Neural-network predictions for materials that may not exist.

* MnMgLa<sub>2</sub>O<sub>6</sub> (#12): ML-r²SCAN+U energy offset of the next same-spin conduction band 0.26 eV
* MoI<sub>2</sub>Cl<sub>2</sub> (#65): ML-r²SCAN+U+rVV10 energy offset of the next same-spin conduction band 0.38 eV
* IrW<sub>2</sub>O<sub>6</sub> (#14): ML-DFT-r2SCAN energy offset of the next same-spin conduction band 0.02 eV
* MoV<sub>3</sub>CrO<sub>12</sub> (#198): ML-r²SCAN+U energy offset of the next same-spin conduction band 0.00 eV
* zinc lutetium iron oxide ZnLuFe4O7 (P21): ML-r²SCAN+U energy offset of the next same-spin conduction band 0.02 eV
* FeMnIO6 (P42nm): ML-DFT-r2SCAN energy offset of the next same-spin conduction band 0.09 eV
* LiCrVAs<sub>2</sub>O<sub>10</sub>H<sub>2</sub> (#1): ML-r²SCAN+U energy offset of the next same-spin conduction band 0.16 eV
* NbCrMg<sub>2</sub>N<sub>4</sub> (#10): ML-DFT-r2SCAN energy offset of the next same-spin conduction band 0.51 eV
* Cs2KCoCl6 (Immm): ML-r²SCAN+U+rVV10 energy offset of the next same-spin conduction band 0.06 eV
* Eu<sub>2</sub>H<sub>3</sub>Cl (#3): ML-DFT-r2SCAN energy offset of the next same-spin conduction band 0.28 eV
* NpScAcO<sub>6</sub> (#163): ML-r²SCAN+U energy offset of the next same-spin conduction band 0.00 eV
* LuNiAtO6 (P-31c): ML-r²SCAN+U energy offset of the next same-spin conduction band 0.36 eV